Machine-learning estimates, not calculations

Formula  Space group  Case  Method  Migration barrier [eV]
SiC  P63mc  Zr migration by the vacancy mechanism, 4H, on C's site, paired with a vacancy of C, charge 0  ML-estimated HSE06  5.21
α-quartz GeO2  P3_121, trigonal  interstitial Pd diffusion, charge state +3  estimated HSE06  0.74
β-Ga2O3  C2/m, monoclinic  interstitial vanadium diffusion, charge state +5  ML-predicted r2SCAN  1.11
β-Si3N4  P6_3/m, hexagonal  interstitial Pd diffusion, charge state +2  estimated r2SCAN  0.37
tetragonal ZrO2  P4_2/nmc, tetragonal  interstitial Ru diffusion, charge state +4  ML-estimated HSE06  2.55
ordered zinc blende In0.5Ga0.5As  P-4m2, tetragonal  interstitial Hf diffusion, charge state +2  ML-estimated r2SCAN  1.24
Si  Fd-3m  C migration by the interstitial mechanism, diamond-cubic, charge -2  ML-predicted r2SCAN  0.66
TiO2  P42/mnm  W migration by the interstitial mechanism, rutile, charge +3  ML-predicted r2SCAN  1.82
Ge  Fd-3m  C migration by the vacancy mechanism, diamond-cubic, on Ge's site, paired with a vacancy of Ge, charge -1  ML-estimated r2SCAN  2.28
rhombohedral TaLiO3  R3c, rhombohedral  interstitial Be diffusion, charge state +2  ML-estimated r2SCAN  1.22
α-quartz SiO2  P3_221, trigonal  interstitial Br diffusion, charge state +1  ML-HSE06  0.54
bixbyite Sc2O3  Ia-3, cubic  interstitial As diffusion, charge state -1  ML-predicted r2SCAN  1.18
rock salt TiN  Fm-3m, cubic  diffusion of N-site Sr via N vacancies  ML-r2SCAN  3.39
monoclinic HfO2  P2_1/c, monoclinic  interstitial As diffusion, charge state +5  ML-predicted r2SCAN  2.86
HfSiO4  I41/amd  Cu migration by the interstitial mechanism, zircon-type, charge 0  estimated HSE06  0.2
zinc blende ZnSe  F-43m, cubic  interstitial Cr diffusion, charge state +2  surrogate r2SCAN  0.7
GaAs  F-43m  Mn migration by the vacancy mechanism, zinc-blende, on Ga's site, paired with a vacancy of Ga, charge +1  surrogate r2SCAN  2.18
rhombohedral YOF  R-3m, rhombohedral  interstitial N diffusion, charge state +1  estimated HSE06  1.64
zinc blende BAs  F-43m, cubic  interstitial Hf diffusion, charge state +1  ML-r2SCAN  2.96
fluorite-type CaF2  Fm-3m, cubic  diffusion of Ca-site Nb via Ca vacancies, charge state -2  surrogate r2SCAN  2.42
AlN  P63mc  Re migration by the vacancy mechanism, wurtzite, on Al's site, paired with a vacancy of Al, charge -4  estimated r2SCAN  2.75
SnO  P4/nmm  I migration by the interstitial mechanism, tetragonal, charge -1  estimated r2SCAN  0.32
ZnTe  F-43m  Al migration by the interstitial mechanism, zinc-blende, charge +3  surrogate HSE06  1.1
bcc W  Im-3m, cubic  diffusion of W-site F via W vacancies  ML-predicted r2SCAN  1.61